Values estimated by a neural network for materials that may not exist (not first-principles results):

Formula, Symmetry, System, Method, Remark, Result
Y3Sc12SnPd10, I41/amd, -, ML-DFT (r2SCAN), -, shear modulus μ 33 GPa
cubic BaSnO₃ (110) on tetragonal ZnSnAs₂ (110), -, -, ML-r²SCAN+rVV10 with HSE06 band edges, -, VBM of BaSnO₃ relative to ZnSnAs₂ -3.0 eV
"cubic ScSb (100)/orthorhombic Cs₂S₃ (010), lattice match 2", -, -, ML-r²SCAN+rVV10, this method failed a lab check, work of separation per unit area 0.4 J/m2
tetragonal K₁₆La₁₈Y₁₂Cd₅Te₂₄, I4/mmm, -, ML-r²SCAN+rVV10, -, predicted energy gap 0.0 eV
(0001) rhombohedral SrAg₄P₂ surface, R3̄m, -, ML-DFT (r2SCAN), -, work function φ 3.8 eV
tetragonal NbPd₃ (101)/cubic TmTl (111), -, -, ML-r²SCAN+rVV10, this method failed a lab check, work of separation per unit area 3.6 J/m2
trigonal GaVSiO₅, P3̄m1, -, ML-DFT (r2SCAN), -, shear modulus μ 75 GPa
cubic tungsten, Im3̄m, isolated Ba solute atom, ML-DFT (r2SCAN), -, impurity solution energy relative to its pure element 7.3 eV